Estimates, from a fitted model

For each compound: ML-estimated static dielectric constant; ML-estimated E_g [electron volts]; ML-estimated room-temperature thermal conductivity [W/(m K)]
Bi2 Mn1 O6 Sr1: 32.4, 1.47, 1.36
N4 S3 Sm2 Ti3 (space group P-42$_1$m): 40.8, 1.11, 3.11
Al1 Nb1 O6 Te1: 21.6, 3.80, 2.02
Mg$_4$Nb$_{0.84}$Sb$_{1.16}$O$_9$: 12.0, 4.23, 3.33
CaW$_{0.8}$Mo$_{0.2}$O$_4$: 10.9, 4.39, 2.97
Yb$_{0.85}$Tm$_{0.15}$S$_2$: 15.0, 1.64, 1.40
K3.99Rb0.01PbO4: 8.4, 2.33, 1.43
Ba4YB3S10: 11.2, 3.14, 0.87
Br6 Hg3 I4 Pb2: 15.7, 2.81, 0.290
Cs$_{1.2}$Rb$_{0.8}$PtI$_6$: 7.5, 1.28, 0.51
Sr4SmB3O10: 10.9, 5.80, 1.43
Ni0.66Sb1.34O4: 10.6, 2.68, 21.7
Sb2Zn: 19.6, 0.62, 4.01
Ca2 Mg1 Mo1 O6: 19.7, 2.75, 3.31
As4 Ge3 O3 Sm2: 19.4, 1.05, 2.94
Ba$_{1.92}$Nd$_{0.04}$Ce$_{0.04}$Fe$_{0.03}$Mg$_{0.97}$V$_2$O$_7$: 15.0, 1.66, 1.52
NaScGeO4: 10.1, 5.26, 4.03
TmTiVO6: 17.6, 2.84, 3.09
NaTa$_{0.3}$Nb$_{0.7}$O$_3$: 61, 3.50, 1.99
H2As2Ag2O7: 8.2, 3.16, 1.33
Ge1 O6 Pr1 Ta1: 27.9, 4.20, 2.82
Cd6 Na1 O24 P7: 9.1, 5.40, 2.18
Fe5 S12 Y3: 17.3, 0.68, 2.91
Ca2 Cs3 H7: 10.8, 4.68, 1.96